Surrogate-model predictions

ML-HSE06 predicts that vanadium in an interstitial position adjacent to Cr in an interstitial position in rhombohedral perovskite LaAlO3 (remark: shallow levels aren't counted) has a (0/-) defect level above the top of the valence band of 4.96 eV.
estimated HSE06 predicts that Cl_i-Zn_Al in AlN (remark: shallow levels aren't counted) has a (-/2-) defect level above the top of the valence band of 3.87 eV.
ML-estimated HSE06 predicts that Ta on Ti's site next to interstitial Ti in rutile TiO2 (space group P42/mnm) has a pairing energy (energy cost of separating the pair) for neutral defects of 0.4 eV.
ML-estimated HSE06 predicts that Se_O-Sb_Al in alpha-Al2O3 (space group R-3c, rhombohedral) (remark: shallow levels aren't counted) has a (3+/2+) defect level above the top of the valence band of 0.71 eV.
ML-predicted HSE06 predicts that F_i-Te_O in quartz (SiO2) (space group P3221, trigonal) (remark: shallow levels aren't counted) has a (0/-) defect level below the bottom of the conduction band of 4.21 eV.
ML-HSE06 gives Co_i-Y_In in InGaZnO4 (space group P2/m, monoclinic) (atomically ordered alloy) (remark: shallow levels aren't counted) a (2+/+) defect level below the bottom of the conduction band of 1.04 eV.
estimated HSE06 predicts that K_i-V_Ga in β-Ga2O3 (space group C2/m, monoclinic) (remark: shallow levels aren't counted) has a (+/0) defect level above the top of the valence band of 1.2 eV.
ML-predicted HSE06 gives Co_i-S_O in alpha-SnO (space group P4/nmm, tetragonal) a pairing energy (energy cost of separating the pair) for Fermi energy at mid-gap of 0.08 eV.